Estimated by a model fitted to DFT

Pa-3 PtAs2(110) on Cmcm Sr3Sn2O7(100) by surrogate r²SCAN+rVV10 -> work of separation (WoS) 0.66 J/m^2
P-3m1 Sc2C(0001) on R-3m Sr2NBr(0001) by surrogate r²SCAN+rVV10 (remark: this method failed a lab check: work of separation) -> work of separation (WoS) 0.97 J/m^2
BaTiF6 (01-12) deposited on rhombohedral Ga2O3 (10-11) by surrogate r²SCAN+rVV10 -> work of separation (WoS) 0.72 J/m^2
LiTl (100) deposited on fcc Co (100) by surrogate r²SCAN+rVV10 -> work of separation (WoS) 2.4 J/m^2
Ag (110) deposited on BaH2 (100) by surrogate r²SCAN+rVV10 (remark: this method failed a lab check: work of separation) -> work of separation (WoS) 1.23 J/m^2
NaI (100) deposited on TiO2 (100) [P4_2/mnm] by surrogate r²SCAN+rVV10 -> work of separation (WoS) 0.42 J/m^2
bcc W (111) deposited on MgCu2 (111) by surrogate r²SCAN+rVV10 -> work of separation (WoS) 3.88 J/m^2
CoAl (110)/Y2O3 (110) (bixbyite type) interface by surrogate r²SCAN+rVV10 (remark: this method failed a lab check: a work of adhesion's change between two substrates) -> interfacial cleavage energy 1.78 J/m^2
Pm-3m LaB6(111) on Fm-3m Ni(100) by surrogate r²SCAN+rVV10 -> work of separation (WoS) 3.01 J/m^2
Sr2NI (10-14) deposited on tetragonal PbTiO3 (210) by surrogate r²SCAN+rVV10 -> work of separation (WoS) 2.19 J/m^2
Fm-3m RbCl(100) on I4/mmm Li2CN2(101) by surrogate r²SCAN+rVV10 -> work of separation (WoS) 0.39 J/m^2
FePd (001) deposited on Al (111) by surrogate r²SCAN+rVV10 -> work of separation (WoS) 3.66 J/m^2
Ba4Sb2O (001) deposited on CaTiO3 (010) by surrogate r²SCAN+rVV10 -> work of separation (WoS) 0.96 J/m^2
Pt (111)/B-terminated Mo2B (001) (CuAl2 type) interface by surrogate r²SCAN+rVV10 (remark: this method has passed no lab check, and failed one on pairs that react) -> interfacial cleavage energy 4.65 J/m^2
I-4 Zr3Te(100) on P-4m2 Si3Ge(110) [diamond structure (100)] by surrogate r²SCAN+rVV10 (remark: this method failed a lab check: work of separation) -> work of separation (WoS) 3.34 J/m^2
HoHg (100) deposited on MgCl2 (0001) by surrogate r²SCAN+rVV10 (remark: this method failed a lab check: work of separation) -> work of separation (WoS) 0.38 J/m^2
SrCO3 (101) deposited on ZnP2 (001) by surrogate r²SCAN+rVV10 -> work of separation (WoS) 0.78 J/m^2
Fm-3m LaTe(100) on P-6m2 MoP(10-11) by surrogate r²SCAN+rVV10 -> work of separation (WoS) 2 J/m^2
Ta3Al2C (100) deposited on Mo (110) by surrogate r²SCAN+rVV10 -> work of separation (WoS) 4.72 J/m^2
tetragonal YSi2 (101) deposited on Co2FeAl (110) by surrogate r²SCAN+rVV10 -> work of separation (WoS) 3.25 J/m^2
P4/nmm TmOI(001) on Fm-3m CaO(100) by surrogate r²SCAN+rVV10 -> work of separation (WoS) 0.3 J/m^2
Mo (110)/Li2CO3 (001) (zabuyelite type) interface by surrogate r²SCAN+rVV10 (remark: this method failed a lab check: a work of adhesion's change between two substrates) -> interfacial cleavage energy 0.51 J/m^2
I4/mmm Hf3Te2(001) on I4/mcm Ba3TiS5(001) by surrogate r²SCAN+rVV10 (remark: this method failed a lab check: work of separation) -> work of separation (WoS) 0.45 J/m^2
BaF2 (110) deposited on LiCl (100) by surrogate r²SCAN+rVV10 -> work of separation (WoS) 0.52 J/m^2